Estimated by a model fitted to DFT

{"formula": "GaN", "case": "(Be_i–Ni_i) defect complex", "xc": "ML-estimated HSE", "complex binding energy (positive if bound) for Be_i[2+] + Ni_i[2+] ⇌ (Be_i–Ni_i)[4+] [eV]": -1.69}
{"formula": "corundum Al2O3", "case": "interstitial Bi diffusion, singly positive", "xc": "estimated r²SCAN", "migration barrier [eV]": 1.78}
{"formula": "A-type La2O3", "case": "(N_O–W_La) defect complex", "xc": "surrogate HSE", "remark": "shallow levels aren't counted", "ε(0/1-) − E_v [eV]": 4.47}
{"formula": "3C-SiC", "sg": "F-43m", "case": "B on Si's site next to Ga on Si's site", "xc": "estimated HSE", "complex binding energy (positive if bound) for B_Si[0] + Ga_Si[0] ⇌ (B_Si–Ga_Si)[0] [eV]": 0.47}
{"formula": "β-Si3N4", "sg": "P63/m", "case": "(As_N–Ca_Si) defect complex", "xc": "surrogate HSE", "complex binding energy (positive if bound) for As_N[0] + Ca_Si[1-] ⇌ (As_N–Ca_Si)[1-] [eV]": 1.4}
{"formula": "baddeleyite-type HfO2", "case": "(Ag_Hf–Sr_Hf) defect complex", "xc": "estimated HSE", "complex binding energy (positive if bound) for Ag_Hf[3-] + Sr_Hf[2-] ⇌ (Ag_Hf–Sr_Hf)[5-] [eV]": -0.94}
{"formula": "Si", "case": "(Pd_Si–Mn_i) defect complex", "xc": "estimated HSE", "complex binding energy (positive if bound) for Pd_Si[0] + Mn_i[2+] ⇌ (Pd_Si–Mn_i)[2+] [eV]": 0.93}
{"formula": "ordered Hf0.5Zr0.5O2", "sg": "Pc", "case": "(Cd_Hf–Y_Hf) defect complex, an ordered alloy", "xc": "estimated HSE", "remark": "shallow levels aren't counted", "E_c − ε(0/1-) [eV]": 4.7}